Surrogate-model predictions (not first-principles results).

ML-r2SCAN+U shifted to the HSE06 gap gives Bi2 Fe1 S6 Sc1 (P4mm) a direct contribution to the absorption coefficient at 589 nm of 3.2 per μm.

ML-r2SCAN shifted to the HSE06 gap predicts that Ca1 H1 O2 Y1 (C2/m) has a direct contribution to the absorption coefficient at 589 nm of 0.0 per μm.

ML-r2SCAN+U shifted to the HSE06 gap predicts that La2ZnMnO6 (P4mm) has a direct contribution to the absorption coefficient at 589 nm of 0.0 per μm.

ML-r2SCAN+rVV10 shifted to the HSE06 gap gives Al2 In1 P3 (Cmc2<sub>1</sub>) a direct contribution to the absorption coefficient at 589 nm of 0.0 per μm.

ML-r2SCAN+rVV10 shifted to the HSE06 gap gives MnAs3NOF14 (P3) a direct contribution to the absorption coefficient at 589 nm of 0.0 per μm.

ML-r2SCAN shifted to the HSE06 gap gives Ba2AcLaSi8N14 (P1) a direct contribution to the absorption coefficient at 589 nm of 0.0 per μm.

ML-r2SCAN shifted to the HSE06 gap predicts that sodium bismuth fluoride (C2/c) has a direct contribution to the absorption coefficient at 589 nm of 0.0 per μm.

ML-r2SCAN+rVV10 shifted to the HSE06 gap predicts that Hf1 Mg2 Se8 Sn2 (P2<sub>1</sub>2<sub>1</sub>2<sub>1</sub>) has a direct contribution to the absorption coefficient at 589 nm of 5.4 per μm.